Estimates, from a fitted model

Recall that the ML-estimated static dielectric constant of Cd3MoNb0.25Ta0.75O8.5 is 35.5.

Caption: CaW0.98Mo0.02O4 unit cell. ML-estimated static dielectric constant: 9.1.

The ML-estimated ε_0 exhibited by BaWON2 is 21.1.

Cd0.99Zn0.01As2's room-temperature ML-estimated static dielectric constant is 17.